Surrogate-model predictions

Compound & Space group & System & Theory & Result \\
\hline
GaP & F-43m & C migration by the vacancy mechanism, zinc-blende, on P's site, paired with a vacancy of P, charge -2 & ML-r2SCAN & migration barrier 2.63 eV \\
BN & F-43m & interstitial Br diffusion, zinc-blende, charge +3 & ML-r2SCAN & long-range migration barrier 3.66 eV \\
silicon & - & +1 state of Cr atom at an interstitial site & estimated r2SCAN & migration enthalpy 0.75 eV \\
Al2O3 & R-3c & vacancy-mediated Si diffusion, corundum, on O's site, paired with a vacancy of O, charge -2 & ML-HSE06 & hopping barrier for long-range diffusion 5.07 eV \\
zircon-type ZrSiO4 & - & interstitial vanadium diffusion, charge state 0 & estimated HSE06 & migration barrier 0.72 eV \\
zinc-blende GaAs & - & Co_int, q = +2 & surrogate r2SCAN & migration barrier 0.49 eV \\
AlAs & - & +3 state of W atom at an interstitial site, zinc-blende & ML-r2SCAN & hopping barrier for long-range diffusion 1.63 eV \\
TaN & P-6m2 & Sc_Ta–V_Ta pair, WC-type & ML-r2SCAN & hopping barrier for long-range diffusion 3.73 eV \\
ZrO2 & P21/c & Sb hopping via vacancies, monoclinic, on Zr's site, paired with a vacancy of Zr, charge -3 & ML-estimated HSE06 & rate-limiting migration barrier 2.8 eV \\
TiO2 & - & substitutional As on the O sublattice diffusing with a O vacancy carrying total charge +1, anatase & surrogate r2SCAN & rate-limiting migration barrier 2.29 eV \\
4H-SiC & - & W atom at an interstitial site carrying total charge +2 & estimated HSE06 & diffusion barrier 2.74 eV \\
ZnS & F-43m & Mo interstitial [+3], zinc-blende & surrogate HSE06 & migration barrier 1.43 eV \\